# Estimates from a network trained on simulations for materials that may not exist (not simulated directly)

Compound	Symmetry	Theory	Remark	Predicted band gap [eV]
K₂PrYBe₂S₆	P2₁, No. 4	ML-DFT-HSE06	4f levels left out	3.33
MgGa₂Si₂As₂	R3̄m, No. 166	ML-DFT-HSE06	-	0.58
GeOTe	Pnna	ML-DFT-HSE06	-	1.39
Rb3TeSe2	P-62m	ML-DFT-HSE06	-	1.30
Zn₃Si₃B₂Rh₄N₁₂	I4̄2m, No. 121	ML-DFT-HSE06	-	1.26
CH₆MnN₁₀	P2₁/c, No. 14	ML-DFT-HSE06	-	4.06
Na₁₅Sn₄	I4̄3d, No. 220	ML-DFT-HSE06	-	0.00
MgS₂O₇	P1̄, No. 2	ML-DFT-HSE06	-	7.84
Ni₈RuPt₃Se₄S₈	Fm3̄m, No. 225	ML-DFT-HSE06	-	0.03
C12H16O5	F-43m	ML-DFT-HSE06	-	5.68
Rb₂HAsO₄·2H₂O	P2₁/c, No. 14	ML-DFT-HSE06	-	6.09
Cs₃Sc₉InGeTe₁₈	P2₁/m, No. 11	ML-DFT-HSE06	-	0.00